Machine-learning estimates, not calculations

{"formula": "trigonal lanthanum oxysulfide (011̄1)/tetragonal platinum(II) sulfide (110) interface", "xc": "ML-predicted r2SCAN+rVV10", "W_sep [J/m^2]": 0.89}
{"formula": "tetragonal niobium tetratelluride (111)/rhombohedral Y₆WO₁₂(112̄0) interface", "xc": "ML-predicted r2SCAN+rVV10", "remark": "this method failed a lab check: work of separation", "W_sep [J/m^2]": 0.78}
{"formula": "cubic Ca₃SnO(110)/cubic lithium iodide (110) interface", "xc": "ML-predicted r2SCAN+rVV10", "W_sep [J/m^2]": 0.61}
{"formula": "tetragonal tin(100)/hexagonal Hf₃Al₃C₅(0001) interface", "xc": "ML-predicted r2SCAN+rVV10", "W_sep [J/m^2]": 2.2}